Values estimated by a neural network (not calculations)

GaNi2Si (space group Fm-3m, cubic)
functional: ML-r2SCAN
magnetization M: 0.000 μ_B/atom

PbCdPt2 (space group Cmcm, orthorhombic)
functional: ML-HSE06
predicted electronic band gap Eg with SOC included: 0.00 eV

K2SeO3 (space group P-3), O vacancy
functional: ML-r2SCAN with HSE06 band edges
remark: further charges may be stable
(0/1−) acceptor level below the conduction band: 0.78 eV